Estimates for ideal, clean interfaces

{"compound": "LaAlO3(10−14) (rhombohedral perovskite structure) covered by TiN(001)", "method": "surrogate r2SCAN+rVV10", "remark": "this method failed a lab check: a work of adhesion's change between two substrates", "work of separation [J/m²]": 1.25}
{"compound": "cubic Ir(110) deposited on tetragonal VNi3(001)", "method": "surrogate r2SCAN+rVV10", "work of separation [J/m²]": 5.86}
{"compound": "rhombohedral As(0001) deposited on D0a Cu3Al(100)", "method": "surrogate r2SCAN+rVV10", "work of separation [J/m²]": 1.14}
{"compound": "cubic TiC(100) deposited on monoclinic Ir4Si5(001)", "method": "surrogate r2SCAN+rVV10", "work of separation [J/m²]": 2.99}
{"compound": "cubic BaTe(100) deposited on orthorhombic NaAlF4(010)", "method": "surrogate r2SCAN+rVV10", "work of separation [J/m²]": 0.29}
{"compound": "cubic CoAl(111) deposited on rhombohedral CuAlO2(01-12)", "method": "surrogate r2SCAN+rVV10", "remark": "this method failed a lab check: work of separation", "work of separation [J/m²]": 1.64}
{"compound": "zircon-type CaCrO4(110) deposited on hexagonal Na3Sb(10-10)", "method": "surrogate r2SCAN+rVV10", "work of separation [J/m²]": 0.63}
{"compound": "YTaO4(010) (M′-fergusonite structure) covered by Ni(001)", "method": "surrogate r2SCAN+rVV10", "remark": "this method failed a lab check: a work of adhesion's change between two substrates", "work of separation [J/m²]": 1.14}
{"compound": "trigonal IrGe4(0001) deposited on hexagonal NbB2(0001)", "method": "surrogate r2SCAN+rVV10", "work of separation [J/m²]": 4.2}
{"compound": "cubic Cu3Au(111) deposited on cubic LaZn(111)", "method": "surrogate r2SCAN+rVV10", "work of separation [J/m²]": 2.57}
{"compound": "TiO2-terminated BaTiO3(001) (cubic perovskite structure) covered by TiAl(101)", "method": "surrogate r2SCAN+rVV10", "remark": "this method failed a lab check: a work of adhesion's change between two substrates", "work of separation [J/m²]": 2.32}
{"compound": "Pm-3m RbAu(110) on Pm-3m CsPbCl3(100)", "method": "surrogate r2SCAN+rVV10", "work of separation [J/m²]": 0.59}